Compound, Symmetry, Method, Result
Sr2InSnO6, P21/c, "ML-r2SCAN, from the Fermi surface", average Drude plasma frequency 1.2 eV
NiSr14Zn, Amm2, ML-r²SCAN, plasma frequency ωp 1.7 eV